Machine-learning estimates, not calculations

monoclinic ZrO2, interstitial Fe next to interstitial H by surrogate HSE06 (remark: shallow levels aren't counted) => charge transition level (+3/+2) below the conduction band minimum 3.06 eV
α-quartz SiO2 (P3221), extra Cu atom between lattice sites in the first coordination shell of the P_Si substitutional defect by ML-estimated HSE06 (remark: shallow levels aren't counted) => transition level below conduction band (+3/+2) 7.14 eV
HfO2 (P21/c), Pd on interstitial sites carrying total charge +4, monoclinic by estimated HSE06 => energy barrier for diffusion (excluding formation) 3.64 eV
hexagonal BN, Cl interstitial as a nearest neighbour of one H atom in an interstitial position by ML-estimated HSE06 => fixed-charge binding energy for Cl_i(+1) + H_i(+1) → Cl_i–H_i(+2) -0.58 eV
SiC (P63mc), Y_Si with a neighbouring V_Si in charge state 0, 4H by ML-HSE06 => migration enthalpy 5.26 eV
β-Ga2O3, complex of Mg in place of one Ga atom and a F_i interstitial by estimated HSE06 => stabilization energy of the pair in Mg_Ga(-1) + F_i(-1) → Mg_Ga–F_i(-2) -0.02 eV
Hf0.5Zr0.5O2 in hafnia's polar orthorhombic form, with Hf and Zr in alternate (001) planes, single Fe atom replacing Zr as a nearest neighbour of a single B atom replacing Zr by ML-predicted HSE06 => association energy for B_Zr(0) + Fe_Zr(0) → B_Zr–Fe_Zr(0) 0.57 eV
diamond cubic Si, interstitial H atom as a nearest neighbour of a single Mo atom replacing Si by ML-HSE06 => neutral binding energy 1.72 eV
rutile TiO2 (P42/mnm), Fe_i-Mn_i complex by ML-predicted HSE06 (remark: shallow levels aren't counted) => transition level above valence band (+2/+1) 2.77 eV
BAs (F-43m), migration of interstitial hafnium, zinc-blende, charge 0 by ML-estimated r2SCAN => migration barrier 2.56 eV
In0.5Ga0.5As, with In and Ga in alternate (001) planes (the real alloy is mostly random), Sc occupying one Ga site next to Fe at a site normally held by Ga by ML-estimated HSE06 => complex binding energy, Fe_Ga(-1) + Sc_Ga(0) → Fe_Ga–Sc_Ga(-1) 0.02 eV
α-Al2O3, substitutional Sn on the Al sublattice paired with interstitial Mn by surrogate HSE06 => pair binding energy for a Fermi level at mid-gap -0.23 eV
bulk 2H-MoS2, nearest-neighbor pair of a Cu interstitial and a V_Mo vacancy by ML-HSE06 => binding energy for all-neutral constituents 2.35 eV
hexagonal GaN, As in place of one N atom next to Sr on the Ga site by ML-predicted HSE06 => neutral complex dissociation energy 0.32 eV
wurtzite AlN, Ti-on-Al substitution directly beside In occupying one Al site by ML-HSE06 => pair binding energy at total charge -1 0.08 eV